PtPd₂Ca₈ (C2/m, No. 12) by ML-r²SCAN => hydrostatic bulk modulus 30 GPa
FeCa₂SO₆ (P1̄, No. 2) by ML-r2SCAN+U => elastic constant (C66) 41.0 GPa
RbCo2S3 (Cmcm) by ML-r2SCAN+rVV10 => largest atomic moment 2.07 μB
BaH4As2S6 (P-1) by ML-r2SCAN and r2SCAN+rVV10 => reflectance below the gap 0.133
PtIn₂Se₆ (C2/m, No. 12) by ML-r2SCAN+rVV10 => mean sound speed 1.79 km/s
MoCo47Ga16 (Fmm2) by ML-r²SCAN => largest atomic moment 2.04 μB
Ir₃MgBa₂As₄ (P4̄m2, No. 115) by ML-r²SCAN => interband ε2 (5 eV) 7.98
Ti₂ZnMgO₆ (R3, No. 146) by ML-r²SCAN => vibrational free energy (298 K) 50 meV/atom